crystal, symmetry, method, predicted E_g [eV]
cubic SnRh2NbSb2, I-43m, ML-HSE06, 0.00
hexagonal PbTa3Hf2Sr2O13, P-6, ML-HSE06, 0.00